ScZrNbO6 (P-31c) / ML-r²SCAN shifted to the HSE06 gap / refractive index extrapolated to infinite wavelength 2.16
SiS2 (P-3m1, no. 164), Sn substituting for Si, in the growth environment that most promotes this defect / ML-r²SCAN+rVV10 with HSE06 band edges (remark: further charges may be stable) / E_form at the VBM (q = +1) 0.09 eV
Pt5Pd2In2Ca2 (Fmm2, no. 42) / ML-r2SCAN meta-GGA / reflectance at a wavelength of 633 nm 60.0 %
monoclinic XeF4(100) deposited on hexagonal CaIn2P2(0001) / ML-r²SCAN+rVV10 / smallest cross-interface atomic separation 1.96 angstrom